Estimates for ideal, clean interfaces

Crystal & Functional & Remark & Ideal work of separation (W$_{sep}$) [J m⁻²] \\
\hline
BaHBr(001) covered by AuSn$_4$(010) & estimated r2SCAN+rVV10 & this method failed a lab check: work of separation & 0.3 \\
P63/mmc Zr(0001) on Immm CsS(011) & estimated r2SCAN+rVV10 & this method failed a lab check: work of separation & 1.89 \\
P-6m2 WC(10-10) on Pnma PbBi2S4(001) & estimated r2SCAN+rVV10 & this method failed a lab check: work of separation & 1.37 \\
F-43m ScAuSn(110) on I41/amd TbVO4(100) & estimated r2SCAN+rVV10 & - & 1.56 \\
Si$_3$Ge(210) [diamond structure (310)] covered by RbF(100) & estimated r2SCAN+rVV10 & - & 0.6 \\
Na(100) covered by ThN(100) & estimated r2SCAN+rVV10 & - & 0.54 \\
YF$_3$(010) covered by NbRu(101) & estimated r2SCAN+rVV10 & this method failed a lab check: work of separation & 1.24 \\
Cmc21 Rb2Se3(010) on I4/mmm SnF4(001) & estimated r2SCAN+rVV10 & - & 0.44 \\
tetragonal ZrO$_2$(001) covered by ScNbO$_4$(110) & estimated r2SCAN+rVV10 & - & 1.82 \\
OsAl$_2$(101) covered by InAs(110) & estimated r2SCAN+rVV10 & - & 1.94 \\
Fd-3m YNi2(110) on Pm-3m BaZrO3(110) & estimated r2SCAN+rVV10 & this method failed a lab check: work of separation & 1.84 \\
Ge(110) covered by NbSe$_3$(001) & estimated r2SCAN+rVV10 & this method failed a lab check: work of separation & 1.08 \\
I-4 Zr3Te(110) on P63/mmc ZrNi3(10-10) & estimated r2SCAN+rVV10 & - & 4.35 \\
P-6m2 WN(0001) on P6/mmm YCu5(11-21) & estimated r2SCAN+rVV10 & - & 4.45 \\
PtS$_2$(0001) covered by LiPb(10$\bar{1}$1) & estimated r2SCAN+rVV10 & this method failed a lab check: work of separation & 1.12 \\
AlP(100) covered by SnSe$_2$(0001) & estimated r2SCAN+rVV10 & - & 0.4 \\
I4/m Ta4N5(001) on Fm-3m ZrC(100) & estimated r2SCAN+rVV10 & - & 2.71 \\
YN(100) covered by TaSe$_3$(001) & estimated r2SCAN+rVV10 & this method failed a lab check: work of separation & 0.8 \\
fcc Co(111) covered by LiZn(100) & estimated r2SCAN+rVV10 & - & 2.58 \\
ZnSnP$_2$(101) covered by Ta$_2$C(0001) & estimated r2SCAN+rVV10 & this method failed a lab check: work of separation & 3.11 \\
CdSnAs$_2$(110) covered by Re(0001) & estimated r2SCAN+rVV10 & this method failed a lab check: work of separation & 2.56 \\
AlSb(100) covered by BaNbO$_3$(100) & estimated r2SCAN+rVV10 & this method failed a lab check: work of separation & 1.51 \\
Ni$_3$Se$_2$(10$\bar{1}$1) covered by FePt(100) & estimated r2SCAN+rVV10 & - & 2.19 \\
P42/mnm RuO2(110) on 6H SiC(10-10) & estimated r2SCAN+rVV10 & this method failed a lab check: work of separation & 3.05 \\